A fitted model's guesses for possibly hypothetical materials (not first-principles results)

[ML-r²SCAN+rVV10] ScAlCO(01-12) (R-3m) on a LaAsTe(101) (Pnma) substrate (remark: this method failed a lab check): work per unit area to separate the interface into two free surfaces = 0.8 J m⁻²
[ML-r²SCAN+rVV10] BaMoO4(101) (I41/a) on a PdSe(001) (P42/mbc) substrate (remark: this method failed a lab check): work per unit area to separate the interface into two free surfaces = 0.6 J m⁻²
[ML-DFT-r2SCAN] melt-quenched amorphous ZnO–P2O5 (87.6 mol% ZnO, 12.4 mol% P2O5) (remark: a learned potential made the glass): static relative permittivity = 10
[ML-DFT-r2SCAN] Cu3Si(110) [Cmcm, No. 63]: work function Φ = 4.6 eV